Rough figures, taken from calculations and perturbed at random

## polar orthorhombic HfO2, substitutional C on the O site and a vacancy on the O sublattice on neighbouring sites
approximate HSE06 results
remark: the host may rearrange around C_O–v_O(+8); C_O–v_O(+8) may not be converged; the host may rearrange around C_O(+6); C_O(+6) may not be converged
complex binding energy for total charge +8: -2.37 eV